compound, theory, remark, Young's modulus [GPa]
"glassy Al–Sc–O–N (37 at.% Al, 5.1 at.% Sc, 47.5 at.% O and 10.4 at.% N)", ML-r2SCAN+rVV10, a learned potential made the glass, 166
glassy Sn₁₆.₅Si₇.₄Hf₇.₄In₂.₄O₆₆.₃, ML-r2SCAN+rVV10, a learned potential made the glass, 112
"glassy BaLaO (atomic ratio Ba:La:O = 48:45:7, mass density 2.314 g cm⁻³)", ML-r2SCAN+rVV10, a learned potential made the glass, 26.5
glassy LuTeSeS (atomic ratio Lu:Te:Se:S = 7:56:29:8), ML-r2SCAN+rVV10, a learned potential made the glass, 19.5
glassy Al₁₂.₈W₁₂.₈Zr₅.₆O₆₈.₈, ML-r2SCAN+rVV10, a learned potential made the glass, 68
amorphous Fe56Zr15B29, ML-DFT-r2SCAN, a learned potential made the glass; the modulus is about 15% above a fully relaxed glass's, 168
glassy Ga₃₃.₂B₄Si₂.₄O₆₀.₅, ML-r2SCAN+rVV10, a learned potential made the glass, 104
melt-quenched amorphous CaLaTi (atomic ratio Ca:La:Ti = 54:25:21), ML-DFT-r2SCAN, a learned potential made the glass; the modulus is about 15% above a fully relaxed glass's, 22.1
"glassy Zr–La–Al–Si–O–N (24.8 at.% Zr, 6.2 at.% La, 4.6 at.% Al, 3.1 at.% Si, 39.8 at.% O and 21.4 at.% N)", ML-r2SCAN+rVV10, a learned potential made the glass, 128
"glassy TiSi (atomic ratio Ti:Si = 52:48, mass density 2.726 g cm⁻³)", ML-r2SCAN+rVV10, a learned potential made the glass, 176
melt-quenched amorphous FeZrHf (atomic ratio Fe:Zr:Hf = 69:21:10), ML-DFT-r2SCAN, a learned potential made the glass; the modulus is about 15% above a fully relaxed glass's, 110
glassy Si₃₀.₆Zn₄.₂O₆₅.₃, ML-r2SCAN+rVV10, a learned potential made the glass, 63
melt-quenched amorphous CoZr (atomic ratio Co:Zr = 78:22), ML-DFT-r2SCAN, a learned potential made the glass; the modulus is about 15% above a fully relaxed glass's, 133
glassy FeBP (atomic ratio Fe:B:P = 59:33:8), ML-DFT-r2SCAN, a learned potential made the glass; the modulus is about 15% above a fully relaxed glass's, 206
glassy Si₂₃.₂Sr₁₀.₁La₄.₁O₆₂.₆, ML-r2SCAN+rVV10, a learned potential made the glass, 66
amorphous Sb49P12Se17S22, ML-r2SCAN+rVV10, a learned potential made the glass, 24.9